## BaSb (P6$_3$/mmc, hexagonal)
ML-r2SCAN+rVV10 results
opaque-surface solar absorptance α$_{sol}$: 63 %